Estimates, from a fitted model

For each compound: ML-estimated band gap [electron volts]; ML-estimated enthalpy of formation [eV/atom]; ML-estimated modulus of elasticity [gigapascals]
Ca3Bi2TeO9 = 2.86, -2.2, 129
O₀.₂₅H₀.₇₅ = 9.80, -0.71, 13.5
Hg₀.₄Zn₀.₆Te = 0.86, -0.40, 51
Sr₀.₁₅Ca₄.₈₅Ge₂N₆ = 2.88, -1.0, 127
KSbS1.96Se0.04O8 = 4.32, -1.7, 36.7
Sb0.8Bi0.2SeI = 1.48, -0.29, 27.0
In2NiSe4 = 0.97, -0.56, 44.6
TiO₁.₄S₀.₆ = 1.54, -2.7, 158
Rb₃Ta₂Ag₃Te₈ = 1.38, -0.59, 18.4
Cd₀.₂₁Hg₀.₇₉Te = 0.11, -0.22, 37.7
AlZnAsS = 2.50, -0.8, 97
Ag₃As₀.₉₉P₀.₀₁S₃ = 2.07, -0.16, 19.9
Be₄WO₇ (F4̄3m, cubic) = 4.10, -2.8, 272
Yb2ZnSe4 = 1.82, -1.6, 60
TmCrTe₃ = 0.09, -0.9, 62
Ge₀.₉₆₉Ga₀.₀₂₆Mo₀.₀₀₅Ru₀.₀₀₀₁O₂ = 4.67, -1.9, 130